Crystal	Symmetry	Case	Method	Remark	Result
LiAg3H2C10O8	P21	-	ML-r²SCAN+rVV10	-	hole mass 3 m_e
tetragonal Ni₂PdSc₂	I4/mmm	-	ML-PBEsol	-	resistivity at 300 K 11 μΩ cm
AuPb₃/β-Ga₂O₃(001) stack	-	-	ML-r²SCAN	-	interface energy 1.2 J/m²
Fd3̄m MgCu₂(111)/Fm3̄m Li₂O(111) stack	-	-	ML-r²SCAN+rVV10	this method failed a lab check	work of separation 0.7 J/m²
HfTi5InCu5	Immm	-	ML-r²SCAN	-	resistivity at 300 K 78 μΩ cm
bilayer As4Te3Se3	-	-	ML-r²SCAN+rVV10	this method failed a lab check	work of separation 0.33 J/m²
orthorhombic In₂Sm₆Te₉S₃	Cmc2₁	-	ML-r²SCAN	-	shear modulus 24 GPa
Sc4SeS5	C2/m	(100) surface	ML-r²SCAN	-	surface energy 0.4 J/m²
monoclinic TlVS₄	C2/m	-	ML-r²SCAN+rVV10	-	hole mass 0.7 m_e
Mg3Nb on amorphous ZrO2	-	-	ML-r²SCAN	a learned potential made the glass	unrelaxed work of separation 2.0 J/m²
bilayer Ni2AsTe2	-	-	ML-r²SCAN+rVV10	this method failed a lab check	work of separation 0.38 J/m²
rhombohedral UPbSr₃S₆	R3̄c	-	ML-HSE06	-	estimated band gap 2.3 eV